A (001)-oriented surface of NbSc₃ (Cmcm, orthorhombic) was studied in ML-r²SCAN, where its work function equals 3.54 eV.
the AgMg (110)/corundum-type Al₂O₃ (01−12) interface was studied in ML-r2SCAN+rVV10 (remark: this method failed a lab check), where its work of separation equals 1.25 J/m².
Nb₄Na₂Te₂O₁₇ (P321, trigonal) was studied in ML-HSE06, where its energy of formation equals -2.09 eV per atom.
Ba₂Sr₂B₂Cu₆O₁₃ (Fmm2, orthorhombic) was studied in ML-HSE06, where its estimated band gap equals 2.71 eV.
Within ML-r2SCAN+rVV10, a (010)-oriented surface of In₅Ag₃Ca₂ (Cmc2₁, orthorhombic) is found to have a work function of 4.02 eV.
Sc₂CaSi₂ (I4/mmm, tetragonal) was studied in ML-r²SCAN, where its bulk modulus equals 66 GPa.
Within ML-r²SCAN, KPaPuO6 (P312) is found to have a hole mass of 8.9 m_e.
NaAlO2 (P41212) was studied in ML-r²SCAN, where its hole mass equals 3.4 m_e.
SnInSr₄N₂ (Cmme, orthorhombic) was studied in ML-PBEsol, where its estimated band gap equals 0.00 eV.
Within ML-r²SCAN, Pt₂PdBa₅O (P6₃/mmc, hexagonal) is found to have a plasma frequency of 1.46 eV.
Within ML-DD-RSH-CAM, As on Te's site in Ca4As2Te (Fd-3m) (remark: further charges may be stable) is found to have a transition level above valence band (+1/0) of 0.63 eV.
Within ML-HSE06 on a learned potential's paths, Se interstitial migration in RuWSe₄ (P-6m2, hexagonal) (path: the easiest) is found to have a migration barrier of 0.37 eV.
InTi₃ (Pm-3m, cubic) was studied in ML-r²SCAN, where its plasma frequency equals 2.61 eV.
Within ML-r²SCAN, In₄AgRh₃ (R-3m, rhombohedral) is found to have a plasma frequency of 5.00 eV.
a stack of two La₂GeI₂ monolayers was studied in ML-r2SCAN+rVV10 (remark: this method failed a lab check), where its work of separation equals 0.197 J/m².
Within ML-r²SCAN, a (110)-oriented surface of AgGa₂FrTe₂S₂ (I2₁2₁2₁, orthorhombic) is found to have a surface energy of 0.25 J/m².
Within ML-r2SCAN+rVV10, amorphous La–Hf–Nb–O (17.7 at.% La, 12 at.% Hf, 5.7 at.% Nb and 64.7 at.% O) (remark: a learned potential made the glass) is found to have a density of 6.97 g/cm³.
A (131)-oriented surface of In₆OI₅ (C2/m, monoclinic) was studied in ML-r²SCAN, where its surface energy equals 0.06 J/m².
a SiO₂ (110) [I-42d]/SnS₂ (0001) [P-3m1] stack was studied in ML-r2SCAN+rVV10 with HSE06 band edges, where its valence offset (film less substrate) equals -2.30 eV.
Within ML-HSE06, amorphous Ta–Ti–Si–Y–O (10.6 at.% Ta, 9.3 at.% Ti, 8.7 at.% Si, 3.5 at.% Y and 67.8 at.% O) (remark: a learned potential made the glass) is found to have an estimated gap with tail states of 4.48 eV.
Within ML-r²SCAN, MgPdCuAl (F-43m) is found to have an energy of formation of -0.50 eV per atom.
Within ML-r2SCAN+rVV10, amorphous In54Mg25Sn21 oxide (remark: a learned potential made the glass) is found to have a density of 6.14 g/cm³.
Within an ML model of a dielectric-dependent hybrid with spin–orbit coupling, PbTiO₃/AgNbO₃ on a (001) SrTiO₃ substrate (remark: this method failed a lab check) is found to have a hole barrier from the first layer into the second of 0.27 eV.
Within ML-r2SCAN+rVV10, amorphous C50B23Si27 at 2.527 g/cm³ (remark: a learned potential made the glass) is found to have a Young's modulus of 268 GPa.
Within ML-r²SCAN, In₂MgCa (P4/mmm, tetragonal) is found to have a plasma frequency of 6.71 eV.
C2/m Al2O3(100) on Pbcn MgNb2O6(110) was studied in ML-r2SCAN+rVV10 with HSE06 band edges, where its valence offset (film less substrate) equals 0.35 eV.
A dilute Cr solute in Ir (Fm-3m) was studied in ML-r²SCAN, where its heat of solution from its element equals -0.88 eV.
Within ML-r²SCAN, Sr3Ag4Au4 (Immm) is found to have an energy of formation of -0.48 eV per atom.
Tl vacancy hopping in Mo₂Tl₂O₇ (P-1, triclinic) (ion charge: 1, path: the easiest) was studied in ML-HSE06 on a learned potential's paths, where its migration barrier equals 0.56 eV.
PdMo on amorphous ZrO2 was studied in ML-r²SCAN (remark: a learned potential made the glass), where its unrelaxed work of separation equals 1.84 J/m².
A (0001)-oriented surface of ordered Ti₂In₀.₅Ga₀.₅N (P-6m2, hexagonal) was studied in ML-r²SCAN, where its surface energy equals 1.96 J/m².
PNSe (P1, triclinic) was studied in ML-r2SCAN+rVV10, where its estimated band gap equals 1.76 eV.